Within ML-r2SCAN with HSE06 band edges, Bi on Sc's site in Bi2Sc4O9 (Pbam) (in the growth that favours it most) (remark: further charges may be stable) is found to have a formation energy (charge -1, Fermi level at VBM) of 4.61 eV.

Cs4Rb3Na2P3 (Pmmn) was studied in ML-r2SCAN shifted to the HSE06 gap, where its direct optical absorption onset E<sub>onset</sub> at 10 μm⁻¹ equals 1.96 eV.